Estimates, from a fitted model

Columns: ML-estimated band gap [eV]; ML-estimated dielectric constant; ML-estimated shear modulus [GPa]; ML-estimated formation enthalpy [eV/atom]; ML-estimated Young modulus [GPa]
SrZnSeO: 3.07 10.4 30.3 -2.03 78
LaCu3S3: 1.64 15.1 32.6 -1.07 83
NaIn(TaO3)4: 4.11 39.6 73 -2.87 191
Nb4Al2Cu10Se13: 1.71 9.3 24.2 -0.60 62
ScAsSe4: 1.28 13.9 14.7 -0.79 37.0
CuAl2As1.8P0.2O10H2: 3.55 7.2 52 -1.99 136
NbSiRu2: 0.31 39.4 127 -0.63 322
Ba3Ga6Ge7Te2Se20: 2.00 12.1 16.6 -0.83 43.6
GdSbO4: 4.31 13.4 64 -2.66 162
Hg3S0.3O1.7Cl2: 2.46 13.5 11.9 -0.71 32.1
Sn0.15P0.85: 0.87 16.1 26.4 -0.06 64
In8Sb7P: 0.20 16.9 23.2 -0.17 58
Ca3NiNb2O9: 3.16 24.0 77 -2.97 196
Sr3BiO3F3: 3.59 14.6 34.6 -3.12 91
GeSbTe3: 0.43 55 15.4 -0.13 39.0
PtH2O2: 2.32 8.3 26.8 -0.73 69
AgGaAs2: 0.57 17.4 28.6 -0.14 75
R32 CaAl2B2O7: 6.80 5.6 37.6 -3.17 101
SbS: 1.29 61 15.5 -0.27 37.5
CsYTa2O7: 3.92 46.2 61 -3.20 154
Sb1.98Nb0.02PbO6: 3.58 16.6 44.3 -1.57 114
NaAgS: 1.68 13.4 19.8 -0.70 50.1
Li4Pd2N2O9: 2.28 7.1 25.6 -1.14 66
Ca3BAsO7: 5.17 11.4 40.7 -2.87 103